Machine-learning estimates, not calculations

- hexagonal La2O3 [P-3m1], O–As defect pair (O_i–As_La): ML-predicted hybrid DFT (HSE06) binding energy E_b for (As_La–O_i)′′ from As_La× + O_i′′ (positive = bound) 0.86 eV
- GaAs, vacancy–As defect pair (VAs–AsGa): ML-hybrid DFT (HSE06) binding energy E_b for (As_Ga–Va_As)× from As_Ga• + Va_As′ (positive = bound) 1.47 eV
- AlN, Zn–Ta defect pair (ZnAl–TaAl): surrogate hybrid DFT (HSE06) (remark: shallow levels aren't counted) (0/+1) CTL below the CBM 1.52 eV
- cubic In2O3, N–Se defect pair (N_i–Se_O): ML-hybrid DFT (HSE06) binding energy E_b for (Se_O–N_i)′ from Se_O× + N_i′ (positive = bound) 0.06 eV
- sphalerite (ZnS), Ni–Cu defect pair (Ni_i–Cu_Zn): ML-predicted hybrid DFT (HSE06) (remark: shallow levels aren't counted) (+1/+2) CTL above the VBM 0.11 eV
- beta-Ga2O3, Ca–Ba defect pair (CaGa–BaGa): surrogate hybrid DFT (HSE06) (remark: shallow levels aren't counted) (-1/0) CTL above the VBM 1.43 eV
- hafnon (HfSiO4), Cl–Al defect pair (ClO–AlSi): ML-hybrid DFT (HSE06) (remark: shallow levels aren't counted) (+1/+2) CTL below the CBM 6.94 eV
- monoclinic HfO2, Si–P defect pair (SiHf–PO): ML-hybrid DFT (HSE06) binding energy E_b for neutral defects (positive = bound) 1.89 eV
- C [Fd-3m], Si on C's site next to interstitial Mn: ML-predicted hybrid DFT (HSE06) binding energy E_b for (Si_C–Mn_i)• from Si_C× + Mn_i• (positive = bound) 0.47 eV
- 4H-SiC [P63mc], Be on Si's site next to Te on Si's site: ML-estimated hybrid DFT (HSE06) (remark: shallow levels aren't counted) (-2/0) CTL above the VBM 3.03 eV
- garnet Y3Al5O12, Ta diffusing interstitially, q=+3: estimated DFT (r2SCAN) migration barrier 1.47 eV
- cubic Y2O3 [Ia-3], Ge on Y's site next to interstitial Li: ML-predicted hybrid DFT (HSE06) (remark: shallow levels aren't counted) (-1/0) CTL above the VBM 4.7 eV
- wurtzite ZnO [P63mc], interstitial Cu next to interstitial N: ML-estimated hybrid DFT (HSE06) binding energy E_b for E_F at the VBM (positive = bound) -1.01 eV
- θ-Al2O3 [C2/m], Y on Al's site next to interstitial N: ML-hybrid DFT (HSE06) binding energy E_b for neutral defects (positive = bound) 0.22 eV
- alpha-quartz SiO2, Se–C defect pair (SeO–CSi): ML-estimated hybrid DFT (HSE06) (remark: shallow levels aren't counted) (0/+1) CTL above the VBM 1.94 eV
- monoclinic HfZrO4 [Pc], Zn–Ag defect pair (ZnHf–AgHf), an ordered alloy: estimated hybrid DFT (HSE06) binding energy E_b for (Ag_Hf–Zn_Hf)′′ from Ag_Hf′ + Zn_Hf′ (positive = bound) 0.73 eV
- beta-Si3N4 [P63/m], Na–C defect pair (Na_i–C_i): ML-predicted hybrid DFT (HSE06) (remark: shallow levels aren't counted) (+1/+2) CTL above the VBM 1.27 eV
- orthorhombic Si2N2O, In diffusing interstitially, q=+3: estimated DFT (r2SCAN) migration barrier 0.98 eV
- h-BN [P63/mmc], complex formed by interstitial vanadium and interstitial Cr: ML-hybrid DFT (HSE06) binding energy E_b for (Cr_i–vanadium_i)× from Cr_i× + vanadium_i× (positive = bound) 2.14 eV
- Si, Be–Be defect pair (BeSi–BeSi): ML-estimated hybrid DFT (HSE06) binding energy E_b for (Be_Si–Be_Si)′ from Be_Si′′ + Be_Si′′ + 3 h⁺ (positive = bound) -0.15 eV
- ZrO2 [P21/c], Ni migration by the interstitial mechanism, monoclinic, charge +3: estimated DFT (r2SCAN) migration barrier 3.31 eV
- InGaZnO4 [P2/m], As migration by the interstitial mechanism, ordered crystalline, charge -1: ML-estimated hybrid DFT (HSE06) migration barrier 0.74 eV
- GaN, Li–Co defect pair (Li_i–Co_i): ML-hybrid DFT (HSE06) binding energy E_b for (Co_i–Li_i)••• from Co_i•• + Li_i• (positive = bound) -0.76 eV
- antiferrodistortive SrTiO3, Sc–Ag defect pair (ScTi–AgTi): surrogate hybrid DFT (HSE06) binding energy E_b for (Ag_Ti–Sc_Ti)′′′′ from Ag_Ti′′′ + Sc_Ti′ (positive = bound) -0.31 eV
- MgO, Mn–Na defect pair (Mn_i–Na_Mg): ML-hybrid DFT (HSE06) binding energy E_b for (Na_Mg–Mn_i)•• from Na_Mg′ + Mn_i••• (positive = bound) 1.6 eV
- zinc-blende AlAs [F-43m], Nb on Al's site next to interstitial Cu: ML-predicted hybrid DFT (HSE06) (remark: shallow levels aren't counted) (0/+1) CTL below the CBM 0.37 eV
- diamond-cubic Ge [Fd-3m], As on Ge's site next to vanadium (V, which isn't a vacancy) on Ge's site: estimated hybrid DFT (HSE06) binding energy E_b for E_F at midgap (positive = bound) 0.68 eV
- rutile GeO2 [P42/mnm], Ag on Ge's site next to Fe on Ge's site: surrogate hybrid DFT (HSE06) binding energy E_b for E_F at midgap (positive = bound) 0.25 eV
- ZnSe, vacancy–Ta defect pair (VZn–TaZn): surrogate hybrid DFT (HSE06) (remark: shallow levels aren't counted) (0/+1) CTL above the VBM 0.32 eV
- rhombohedral LaAlO3, Cu–Cu defect pair (Cu_i–Cu_i): surrogate hybrid DFT (HSE06) binding energy E_b for neutral defects (positive = bound) 1.27 eV
- α-SnO [P4/nmm], K–Be defect pair (K_i–Be_i): surrogate hybrid DFT (HSE06) (remark: shallow levels aren't counted) (+1/+3) CTL above the VBM 0.57 eV